Machine-learning estimates, not calculations

Compound; Space group; System; Theory; Remark; Result
beta-Ga2O3; C2/m; interstitial O neighboring a Mn interstitial; ML-HSE06; shallow levels aren't counted; transition level above valence band (+3/+2) 1.23 eV
zinc-blende SiGe; F-43m; vanadium interstitial neighboring a Sn substitutional on Ge, an ordered alloy; ML-estimated HSE06; -; binding energy (positive if they attract) (Sn_Ge(0) + vanadium_i(+1) → Sn_Ge–vanadium_i(+1)) 0.2 eV
alpha-GaN; -; vanadium interstitial neighboring interstitial Ga; estimated HSE06; -; binding energy (positive if they attract) (Ga_i(+1) + vanadium_i(+1) → Ga_i–vanadium_i(+2)) 0.85 eV
wurtzite AlN; -; migration of the Fe interstitial, triply positive; surrogate r²SCAN; -; migration barrier 2.01 eV